Approximate values from a learned model (not first-principles results):

| compound | space group | method | spin polarisation of current [%] |
|---|---|---|---|
| Nb₄Ir₈Pt₃Rh₂₁ | No. 162 | ML-r2SCAN | 0 |
| NCu₂Fe₅ | No. 139 | ML-r2SCAN | 30 |
| Ba3ScFe4Cu12As8 | P42/mnm | ML-r2SCAN | 20 |
| KPdNpSe3 | Cmcm | ML-r2SCAN+rVV10 | 11 |